Estimates, from a fitted model

ML-estimated energy gap [electron volts]
Ge0.2Te0.25Pb0.8Se0.75 0.33
Cd3Te2Cl2 [I213] 2.66
Pb10(NbO4)6(OH)2 3.39
Ce2Ru2O7 0.35
Y1.94Bi0.06MgMnO6 [P21/c] 2.23
Ti3Ag3Mo2O12 2.34
K2SnI4Br2 1.66
AgBTe2 [I-42d] 2.14
Na0.85Li0.15Rb2As 0.77
Ca2CdO3 4.08
Sr0.3Ca0.7IrO3 0.18
K3WClO4 5.14
Lu2Se9SnZr2 0.92
Sb2Se0.2S2.8 1.58
Si0.31Ge0.69 0.98
Cs2Ba3(As2S7)2 2.61
RbBaB5Se9 2.52
K2Ge0.5Ru0.5F6 2.58
V2Cd2Te7 0.32
Li8SiSe6 3.26
Ni2BHCl2O3 3.59
K3Eu3Sb13S24 1.24
Sr3Bi 0.19
RbTaGeS5 1.83
Bi1.73Sb0.27YO4Cl 2.32
MgHgS2 2.49
KSn4Bi3Se7S2 0.81
Fe0.1In0.9KO2 2.89
BeCu2GeS4 [I-42m] 2.25
KBaBO3 [Pbca] 5.38
Pb0.9Yb0.1Te [Fm-3m] 0.36
CuYCsS3 1.94